# Learned estimates of DFT results (not first-principles results)

Calculations on the interface of ZnMgS (Zn content 18.75%) with GaP grown on GaAs0.625P0.375(110) with ML-HSE06 + spin-orbit coupling (remark: this method failed a lab check) yield a VBM of Zn0.1875Mg0.8125S relative to GaP of -2.01 eV.
With ML-HSE06 + spin-orbit coupling, we obtain for the interface of GaAs with GaAsSb (Sb content 68.75%) grown on In0.297Ga0.703As(110) (remark: this method failed a lab check) a VBM of GaAs relative to GaAs0.3125Sb0.6875 of -0.66 eV.
Calculations on the interface of In0.8125Ga0.1875As0.8125Sb0.1875 with In0.3125Al0.6875As0.5625Sb0.4375 grown on InAs(001) with ML-HSE06 + spin-orbit coupling (remark: this method failed a lab check) yield a VBM of In0.8125Ga0.1875As0.8125Sb0.1875 relative to In0.3125Al0.6875As0.5625Sb0.4375 of 0.10 eV.
Calculations on the interface of SiGe (Ge content 87.5%) with InGaAs (In content 12.5%) grown on GaSb(110) with ML-HSE06 + spin-orbit coupling (remark: this method failed a lab check) yield a VBM of Si0.125Ge0.875 relative to In0.125Ga0.875As of 0.42 eV.